A fitted model's guesses for real and hypothetical materials (not simulated directly).

ML-HSE06 + spin-orbit coupling gives GaSb/Al0.6875Ga0.3125As0.625Sb0.375 on InAs(001) (remark: this method failed a lab check) a hole barrier from the first layer into the second of 0.47 eV.

ML-HSE06 + spin-orbit coupling predicts that an InAs/In0.125Al0.6875Ga0.1875As0.4375Sb0.5625 heterostructure, (110) orientation, at the in-plane lattice constant of InAs (remark: this method failed a lab check) has a hole barrier from the first layer into the second of -0.17 eV.

ML-HSE06 + spin-orbit coupling gives a Sn0.09375Ge0.90625/Ge0.78125Si0.21875 heterostructure, (001) orientation, at the in-plane lattice constant of Si0.5Ge0.5 (remark: this method failed a lab check) a hole barrier from the first layer into the second of 0.44 eV.

ML-HSE06 + spin-orbit coupling predicts that an Al0.6875In0.3125Sb/In0.3125Al0.6875As0.25Sb0.75 heterostructure, (001) orientation, at the in-plane lattice constant of InP (remark: this method failed a lab check) has a hole barrier from the first layer into the second of 0.21 eV.

ML-HSE06 + spin-orbit coupling gives an In0.6875Ga0.3125As0.6875Sb0.3125/Ga0.6875Al0.3125Sb heterostructure, (001) orientation, at the in-plane lattice constant of InAs (remark: this method failed a lab check) a hole barrier from the first layer into the second of -0.19 eV.

ML-HSE06 + spin-orbit coupling predicts that an In0.375Al0.375Ga0.25P0.9375Sb0.0625/Sn0.09375Ge0.90625 heterostructure, (001) orientation, at the in-plane lattice constant of Si0.5Ge0.5 (remark: this method failed a lab check) has a hole barrier from the first layer into the second of -1.20 eV.

ML-HSE06 + spin-orbit coupling gives Al0.25Ga0.75As0.625P0.375/Al0.6875Ga0.3125As0.5625P0.4375 on GaP(001) (remark: this method failed a lab check) a hole barrier from the first layer into the second of 0.31 eV.

ML-HSE06 + spin-orbit coupling gives an Al0.875Ga0.125As0.9375P0.0625/In0.9375Ga0.0625As0.25P0.75 heterostructure, (001) orientation, at the in-plane lattice constant of In0.375Al0.625As (remark: this method failed a lab check) a hole barrier from the first layer into the second of -0.12 eV.

ML-HSE06 + spin-orbit coupling predicts that AlP/GaAs0.4375P0.5625 on Si0.25Ge0.75(001) (remark: this method failed a lab check) has a hole barrier from the first layer into the second of -0.76 eV.

ML-HSE06 + spin-orbit coupling gives an In0.5Al0.375Ga0.125As/GaSb0.8125As0.1875 heterostructure, (001) orientation, at the in-plane lattice constant of InAs (remark: this method failed a lab check) a hole barrier from the first layer into the second of -0.59 eV.

ML-HSE06 + spin-orbit coupling gives an In0.4375Al0.5625As0.5Sb0.5/Ga0.125Al0.875Sb heterostructure, (001) orientation, at the in-plane lattice constant of GaSb (remark: this method failed a lab check) a hole barrier from the first layer into the second of -0.16 eV.

ML-HSE06 + spin-orbit coupling predicts that In0.1875Al0.8125As/GaAs0.5Sb0.5 on GaAs0.375Sb0.625(001) (remark: this method failed a lab check) has a hole barrier from the first layer into the second of -0.71 eV.

ML-HSE06 + spin-orbit coupling predicts that a Ga0.0625Al0.9375P/In0.125Al0.75Ga0.125P heterostructure, (110) orientation, at the in-plane lattice constant of GaP (remark: this method failed a lab check) has a hole barrier from the first layer into the second of -0.20 eV.

ML-HSE06 + spin-orbit coupling gives a Hg0.25Mg0.75S0.6875Te0.3125/GaSb0.3125As0.6875 heterostructure, (110) orientation, at the in-plane lattice constant of InP (remark: this method failed a lab check) a hole barrier from the first layer into the second of -1.20 eV.

ML-HSE06 + spin-orbit coupling predicts that an Al0.5625Ga0.4375As0.9375P0.0625/Ga0.0625Al0.9375As heterostructure, (001) orientation, at the in-plane lattice constant of GaAs (remark: this method failed a lab check) has a hole barrier from the first layer into the second of 0.20 eV.

ML-HSE06 + spin-orbit coupling predicts that InP0.5625Sb0.4375/Hg0.1875Cd0.8125Se on InP(001) (remark: this method failed a lab check) has a hole barrier from the first layer into the second of 0.98 eV.

ML-HSE06 + spin-orbit coupling gives an In0.4375Al0.5625As0.25P0.75/AlP0.875As0.125 heterostructure, (001) orientation, at the in-plane lattice constant of In0.125Ga0.875As (remark: this method failed a lab check) a hole barrier from the first layer into the second of 0.13 eV.

ML-HSE06 + spin-orbit coupling gives In0.3125Ga0.6875As/Al0.9375Ga0.0625As on InP(001) (remark: this method failed a lab check) a hole barrier from the first layer into the second of 0.43 eV.

ML-HSE06 + spin-orbit coupling gives a CdSe/In0.4375Al0.5Ga0.0625As heterostructure, (001) orientation, at the in-plane lattice constant of GaSb (remark: this method failed a lab check) a hole barrier from the first layer into the second of -0.72 eV.

ML-HSE06 + spin-orbit coupling predicts that an In0.25Ga0.75As0.3125Sb0.6875/Al0.75Ga0.25As0.0625Sb0.9375 heterostructure, (001) orientation, at the in-plane lattice constant of GaSb (remark: this method failed a lab check) has a hole barrier from the first layer into the second of 0.26 eV.

ML-HSE06 + spin-orbit coupling predicts that an In0.0625Ga0.9375As0.125Sb0.875/Al0.3125In0.6875As heterostructure, (001) orientation, at the in-plane lattice constant of Al0.125Ga0.875Sb (remark: this method failed a lab check) has a hole barrier from the first layer into the second of 0.60 eV.

ML-HSE06 + spin-orbit coupling gives a Ga0.875In0.125P/Ga0.5Al0.5As heterostructure, (001) orientation, at the in-plane lattice constant of InP0.8125Sb0.1875 (remark: this method failed a lab check) a hole barrier from the first layer into the second of 0.04 eV.

ML-HSE06 + spin-orbit coupling gives a GaAs/In0.25Al0.6875Ga0.0625As heterostructure, (001) orientation, at the in-plane lattice constant of GaAs (remark: this method failed a lab check) a hole barrier from the first layer into the second of 0.29 eV.

ML-HSE06 + spin-orbit coupling gives a Ge0.28125Si0.71875/Ga0.6875In0.3125As heterostructure, (001) orientation, at the in-plane lattice constant of Si (remark: this method failed a lab check) a hole barrier from the first layer into the second of -0.35 eV.